Estimates, from a fitted model

For each compound: ML-estimated formation enthalpy [eV/atom]; ML-estimated modulus of compression [GPa]
Co0.92Cu0.08V2O6 | -2.13, 60
Ta2Ca4O9 | -3.37, 127
SiBMo | -0.45, 239
CuCoNi2 | -0.02, 172
In4S | -0.25, 40.0
GdCl2 | -2.37, 32.3
Li16.42Sb3.88P0.12 | -0.61, 26.5
NH4Fe(TeO4)2 | -1.05, 40.4
CeFeC2 | -0.38, 152
Nd2O6Se | -2.66, 125
CeO3 | -2.86, 128
In5La2 | -0.56, 57
WRb3N3 | -0.52, 34.1
BeAu2F8 | -1.68, 15.8
CdSrCl4 | -2.07, 32.1
Mn2La | -0.03, 55
Ca3TeO6 | -2.73, 130
Li2Ge2Sb2O7 | -1.85, 47.2
Co3As | -0.14, 154
GaBTe2 | -0.16, 29.3
Au2Ru3 [P4_2/mnm] | 0.18, 229
NaIF4 [I4/mcm] | -1.95, 24.0
Y2Al3 | -0.55, 76
ZnN2O6 | -0.63, 27.1